Estimated by a model fitted to DFT

## film of NiSi2(111) on Pt(100)
ML-r2SCAN+rVV10 results
work of separation: 4.4 J/m²

## film of trigonal La2O3(0001) on hexagonal BN(0001)
ML-r2SCAN+rVV10 results
work of separation: 0.3 J/m²

## interface between Pd(001) and Hf-terminated orthorhombic perovskite-type SrHfO3(010)
ML-r2SCAN+rVV10 results
remark: this method failed a lab check: a work of adhesion's change between two substrates
work of separation: 1.5 J/m²

## film of Cs2GeF6(111) on Zn2SnO4(101) [spinel (111)]
ML-r2SCAN+rVV10 results
work of separation: 0.7 J/m²

## film of GaO2H(100) on Rb2CaH4(001)
ML-r2SCAN+rVV10 results
work of separation: 0.3 J/m²

## film of Cd(10-11) on Ti3O(0001)
ML-r2SCAN+rVV10 results
work of separation: 2.9 J/m²

## Fm-3m CoSi2(111) on Fd-3m Si(111)
ML-r2SCAN+rVV10 results
remark: this method failed a lab check: work of separation
work of separation: 3.2 J/m²

## interface between Pb(111) and rock salt-type TiC(001)
ML-r2SCAN+rVV10 results
remark: this method has passed no lab check, and failed one on pairs that react
work of separation: 1.1 J/m²

## film of NbB2(10-11) on LaRh(010)
ML-r2SCAN+rVV10 results
work of separation: 2.4 J/m²

## film of Pt2Si(112) on LaOF(101)
ML-r2SCAN+rVV10 results
remark: this method failed a lab check: work of separation
work of separation: 1 J/m²

## I4/m Ti4O5(101) on I-42d CuBS2(101)
ML-r2SCAN+rVV10 results
remark: this method failed a lab check: work of separation
work of separation: 2.4 J/m²

## film of LaCuO3(01-12) on CaZnF4(001)
ML-r2SCAN+rVV10 results
remark: this method failed a lab check: work of separation
work of separation: 1.4 J/m²

## interface between Li(110) and thortveitite-type Y2Si2O7(111)
ML-r2SCAN+rVV10 results
remark: this method failed a lab check: a work of adhesion's change between two substrates
work of separation: 1.3 J/m²

## film of WSi2(110) on Ir2P(100)
ML-r2SCAN+rVV10 results
work of separation: 5.2 J/m²

## film of polar orthorhombic ZrO2(100) on Lu2Ti2O7(100)
ML-r2SCAN+rVV10 results
work of separation: 1.7 J/m²

## film of SiO2(101) (P4_12_12) on K3P(0001)
ML-r2SCAN+rVV10 results
work of separation: 2 J/m²

## film of RuAl(111) on MoC(10-10)
ML-r2SCAN+rVV10 results
work of separation: 4.8 J/m²

## film of Ba3W2O9(01-12) on CdSnAs2(110)
ML-r2SCAN+rVV10 results
work of separation: 0.5 J/m²

## film of RuAl(110) on InNbO4(110)
ML-r2SCAN+rVV10 results
remark: this method failed a lab check: work of separation
work of separation: 1.9 J/m²

## film of NiAs(10-10) on InBi(001)
ML-r2SCAN+rVV10 results
work of separation: 0.8 J/m²

## P213 PdGa(100) on P-31m CdAs2O6(10-10)
ML-r2SCAN+rVV10 results
remark: this method failed a lab check: work of separation
work of separation: 1.5 J/m²

## film of Cu(100) on Co2FeSi(110)
ML-r2SCAN+rVV10 results
work of separation: 3.3 J/m²

## film of Zn(0001) on Ta2Se3(10-1)
ML-r2SCAN+rVV10 results
work of separation: 0.6 J/m²

## film of Cs2GeF6(111) on PtO2(100)
ML-r2SCAN+rVV10 results
work of separation: 0.3 J/m²